monoclinic La2Sn2O7 (space group No. 11), (001) facet
functional: ML-r²SCAN+rVV10
E_vac − E_VBM: 6.12 eV

orthorhombic AlAsO4 (space group No. 18), (011) facet
functional: ML-r²SCAN+rVV10
E_vac − E_VBM: 8.32 eV

tetragonal KAu3GeS4 (space group No. 102), (100) facet
functional: ML-r2SCAN meta-GGA
E_vac − E_VBM: 5.48 eV

TlGa3Cl4O4 (space group P1), (-121) surface
functional: ML-r²SCAN+rVV10
E_vac − E_VBM: 7.67 eV

monoclinic Ca3Hf3CrO12 (space group No. 14), (112) facet
functional: ML-r²SCAN+rVV10
E_vac − E_VBM: 6.34 eV

cubic KH (space group No. 221), (111) facet
functional: ML-r²SCAN+rVV10
E_vac − E_VBM: 3.44 eV

BaCu2GeS4 (space group P3121), (01-12) surface
functional: ML-r2SCAN meta-GGA
E_vac − E_VBM: 4.73 eV

orthorhombic Ti(N2)2(CN)2 (space group No. 42), (130) facet
functional: ML-r2SCAN meta-GGA
E_vac − E_VBM: 6.22 eV

orthorhombic MgZnPtO4 (space group No. 74), (100) facet
functional: ML-r2SCAN meta-GGA
E_vac − E_VBM: 5.47 eV

W3F7 (space group P21/c), (100) surface
functional: ML-r2SCAN meta-GGA
E_vac − E_VBM: 6.10 eV

monoclinic Sn3(AsO4)2 (space group No. 14), (001) facet
functional: ML-r2SCAN meta-GGA
E_vac − E_VBM: 5.99 eV

Zn3MoN4 (space group C2), (100) surface
functional: ML-r2SCAN meta-GGA
E_vac − E_VBM: 5.42 eV

monoclinic V4SnS8 (space group No. 12), (20-1) facet
functional: ML-r2SCAN meta-GGA
E_vac − E_VBM: 5.07 eV

cubic K2YNpO6 (space group No. 225), (100) facet
functional: ML-r2SCAN meta-GGA
E_vac − E_VBM: 4.38 eV

orthorhombic Li2MgSnSe4 (space group No. 31), (010) facet
functional: ML-r2SCAN meta-GGA
E_vac − E_VBM: 6.05 eV

tetragonal Cs3ZrOF5 (space group No. 107), (110) facet
functional: ML-r2SCAN meta-GGA
E_vac − E_VBM: 4.86 eV